compound; symmetry; method; shear modulus of elasticity [GPa]
tetragonal CaSrSi2F12; No. 111; ML-r2SCAN+rVV10; 20